# Predictions of a model fitted to DFT for known or invented materials

formula; symmetry; theory; bulk modulus [GPa]
SrFeSi2O6; P-1; ML-r2SCAN+U+rVV10; 97
intermetallic W2IrRh; Fm-3m; ML-r2SCAN meta-GGA; 336
Sr3CdH4O; P4/mmm; ML-r2SCAN+rVV10; 43.2
Cu4Te3P3Pt2; I4_1md; ML-r2SCAN+rVV10; 106
Ni2HfO4; P2/c; ML-r2SCAN+U; 171
SrPtSnGe2; Pca21; ML-r2SCAN meta-GGA; 76
Rb2Mg3Al6Hg3Te16; Imma; ML-DFT (PBEsol); 26.2
intermetallic Rh5AlSn2; I4_1/amd; ML-DFT (PBEsol); 208
C3H7BaN3O3S3; P21/c; ML-r2SCAN+rVV10; 24.4
copper magnesium cadmium sulfide CuMg24Cd7S32; Cm; ML-r2SCAN+rVV10; 62
SrB4Se7; Pmn2_1; ML-r2SCAN+rVV10; 60
calcium zinc boride Ca2ZnB2; R-3m; ML-r2SCAN+rVV10; 50.9
Fe7Cu6Si3; P4/mmm; ML-r2SCAN meta-GGA; 168
NiRhP; Pmn21; ML-r2SCAN meta-GGA; 217
ScNi2Zn10; Fmmm; ML-r2SCAN meta-GGA; 112
strontium scandium bismuth telluride SrScBi2Te4; P2/m; ML-r2SCAN+rVV10; 43.8
intermetallic PdCuMn; Cmcm; ML-r2SCAN meta-GGA; 143
calcium aluminum nitride Ca3Al3N5; P-1; ML-r2SCAN meta-GGA; 122
intermetallic CaCu12Ag3; Cmcm; ML-DFT (PBEsol); 125
RbReO4; I41/a; ML-r2SCAN meta-GGA; 21.6
manganese tantalum niobium sulfide MnTaNb2S6; Cmcm; ML-r2SCAN+rVV10; 80
silver nickel aluminum oxide Ag5Ni2Al5O12; Pmma; ML-r2SCAN+U; 170
titanium aluminum oxide Ti3AlO; Cmcm; ML-r2SCAN meta-GGA; 157
intermetallic YMn2Ga4; I4/mmm; ML-r2SCAN meta-GGA; 82